Within ML-r2SCAN meta-GGA, O in Rh at 400 K is found to have an intergranular segregation free energy of -1.22 eV.

amorphous 69.9MgO–14.1Al₂O₃–8.6Ta₂O₅–7.4SiO₂ (mol%) was studied in ML-r2SCAN meta-GGA (remark: a learned potential made the glass), where its formation energy equals -2.96 eV/atom.

amorphous Si₀.₅₇Al₀.₃₅Y₀.₀₈O₁.₀₀₇N₀.₅₁₉ was studied in ML-r²SCAN+rVV10 (remark: a learned potential made the glass), where its E equals 146 GPa.

A single ruthenium impurity atom in A15 molybdenum was studied in ML-r2SCAN meta-GGA, where its dissolution energy from the elemental solute equals 0.01 eV.

Within ML-r2SCAN meta-GGA, amorphous Sc₀.₆₈Si₀.₂₄La₀.₀₈O₁.₃₄₅N₀.₁₈₃ (remark: a learned potential made the glass) is found to have a DC dielectric constant of 16.9.

a V₂O₅(001) [P2₁/m]/SiO₂(101) [P4₁2₁2] junction was studied in ML-r²SCAN+rVV10 with HSE06 band edges, where its valence-band edge of the film above that of the substrate equals 0.10 eV.

An Al_Ti center in Ti₂WO₄(PO₄)₂ (space group No. 60) was studied in ML-HSE06 hybrid DFT (remark: further charges may be stable), where its E(1-/0) - E_VBM equals 1.05 eV.

a-SiO₂ with a NiZr metal gate was studied in ML-r2SCAN meta-GGA (remark: a learned potential made the glass; this method failed a lab check), where its effective work function (EWF) equals 3.67 eV.

a La₅Si₃ contact on ZnO(101̄0) was studied in ML-r²SCAN with HSE06 band edges (remark: this method failed a lab check), where its electron Schottky barrier equals -0.30 eV.

a Bi(011̄2) contact to MoTe₂ monolayer was studied in ML-r²SCAN+rVV10 with HSE06 band edges (remark: this method failed a lab check), where its electron Schottky barrier equals 0.51 eV.

Within ML-r2SCAN meta-GGA, the Sr₃Ni₄Sn₄(013) surface (space group No. 71) is found to have a work function Φ of 3.28 eV.

Zn₂PbTe (space group No. 166) was studied in ML-r²SCAN+rVV10, where its bulk elastic modulus equals 48.2 GPa.